crystal & space group & functional & remark & result \\
\hline
amorphous SiO₂/HfO₂ gate stack with 50% Cs–50% Gd oxide dipole layer & - & ML-r²SCAN & a learned potential made the glass; this method failed a lab check; the HfO2 is largely crystalline & V_th shift -1.185 V \\
ZrOs2 on InAs(001) & - & ML-r2SCAN with HSE06 band edges & this method failed a lab check & n-type Schottky barrier -0.41 eV \\
Si₀.₂₁₈₇₅Ge₀.₇₈₁₂₅/Si₀.₇₁₈₇₅Ge₀.₂₈₁₂₅ heterojunction, coherently strained to (001)-oriented Si₀.₅Ge₀.₅ & - & ML-HSE06 + spin-orbit coupling & this method failed a lab check & CBM of Si₀.₇₁₈₇₅Ge₀.₂₈₁₂₅ relative to Si₀.₂₁₈₇₅Ge₀.₇₈₁₂₅ -0.37 eV \\
Hf₂Ge₃Sn & No. 51 & ML-r²SCAN & - & intrinsic resistivity at 300 K 26.8 μΩ cm \\
RbC₂N₃ (110) & No. 14 & ML-r²SCAN & - & γ_surf 0.17 J m-2 \\
YPt₃ on a CdTe(110) substrate & - & ML-r2SCAN with HSE06 band edges & this method failed a lab check & n-type Schottky barrier 0.10 eV \\
Cs₃RbNa₁₄Bi₇Au₁₁ & No. 160 & ML-r²SCAN & - & shear modulus 10.0 GPa \\
Na₂Mg₃Br₈ & No. 111 & ML-HSE & - & predicted bandgap 5.18 eV \\